# Values estimated by a neural network for materials that may not exist (not first-principles results)

Formula; Space group; Case; Functional; C_V [MJ/(m³ K)]
monoclinic GeTeS4; C2; at T = 300 K; ML-r2SCAN+rVV10; 1.41
monoclinic Sc2Si2O7; C2/m; at T = 300 K; ML-DFT-r2SCAN; 2.39